Provenance: each value below was estimated by a machine-learned model emulating the named method, and none was calculated or measured. Some random noise has been added.

The surrogate r2SCAN bulk-to-interface transfer energy (dopant energy at the best interface site minus that in the semiconductor) for one H atom in an interstitial position in the interfacial region of a-HfO2/Si(100) (remark: an idealized interface; a learned potential made the glass) is -2.0 eV.
As for Zn occupying one Ge site located at the Ge(111)/TaPd3 boundary (remark: an idealized interface), the interface segregation energy with surrogate r2SCAN comes out at about -1.11 eV.
According to surrogate r2SCAN, the segregation energy (energy change on moving the dopant from inside the semiconductor to its most stable interface site) for Bi occupying one Si site at the boundary between SiGe(110) and a film of NiGe (remark: an idealized interface) equals -1.74 eV.
In surrogate r2SCAN, the interfacial segregation energy associated with the Lu5Si3/Si(100) heterointerface hosting interstitial Zn (remark: an idealized interface) is -2.3 eV.
The value we adopt for the surrogate r2SCAN interface segregation energy (lowest-energy interface site minus semiconductor bulk site) of an extra Li atom between lattice sites sitting between the Cr3Si (A15) film and the Si(100) surface (remark: an idealized interface) is -0.6 eV.
Based on surrogate r2SCAN, the interface segregation energy (referenced to the dopant inside the semiconductor, negative if the best interface site attracts it) for substitutional Mg on the Si site at the PtSn2/Si(100) interface (remark: an idealized interface) is estimated at -4.0 eV.
The table lists the surrogate r2SCAN interface segregation energy for B substituting for Si at the interface of Si(110) with an overlayer of HfGe2 (remark: an idealized interface) as -1.04 eV.
The predicted segregation energy per dopant atom for the Zr interstitial at the buried interface of Gd3Si5-covered Si(110) (remark: an idealized interface), using surrogate r2SCAN, is -2.7 eV.
Applied to Zr at an interstitial site where Eu (bcc) meets Si(100) (remark: an idealized interface), surrogate r2SCAN gives the minimum segregation energy (interface minus semiconductor interior, at the most favourable site) as -3.35 eV.
Modelling the PtGe/Si(111) heterointerface hosting the Sn_Si substitutional defect (remark: an idealized interface) with surrogate r2SCAN, one finds that the segregation energy (best interface site versus semiconductor bulk, negative values favour pile-up) is about -0.52 eV.
